ErCu6O8Cl (space group Fm-3m) was studied in ML-r2SCAN+U (remark: 4f levels left out), where its estimated band gap equals 0.00 eV.

La2N2Sb3Zr9 (space group Im-3, No. 204) was studied in ML-r2SCAN meta-GGA, where its estimated band gap equals 0.00 eV.

C2La7Sn3 (space group Cmmm, No. 65) was studied in ML-DFT (PBEsol), where its estimated band gap equals 0.00 eV.

La2Ni2SbP (space group P-6m2) was studied in ML-r2SCAN meta-GGA, where its estimated band gap equals 0.00 eV.

Within ML-r2SCAN meta-GGA, IrNbO8Ra4 (space group Cmmm, No. 65) is found to have an estimated band gap of 1.29 eV.

Ca3N2 (space group Pbcn) was studied in ML-r2SCANh, where its estimated band gap equals 2.30 eV.

Within ML-r2SCAN meta-GGA, BiPd2Te2 (space group P63/mmc) is found to have an estimated band gap of 0.00 eV.

Au3O12Rh4Zn (space group Pmmm, No. 47) was studied in ML-r2SCAN meta-GGA, where its estimated band gap equals 0.00 eV.

C12CaCs4Fe2LiN12 (space group R-3m, No. 166) was studied in ML-r2SCAN meta-GGA, where its estimated band gap equals 0.08 eV.

Within ML-r2SCAN meta-GGA, C3Y4 (space group R3m, No. 160) is found to have an estimated band gap of 0.72 eV.

AgCu2O6Ti3 (space group P4/mmm, No. 123) was studied in ML-r2SCAN+U, where its estimated band gap equals 0.00 eV.

Within ML-r2SCAN meta-GGA, As3NaSi2 (space group C2/c, No. 15) is found to have an estimated band gap of 1.04 eV.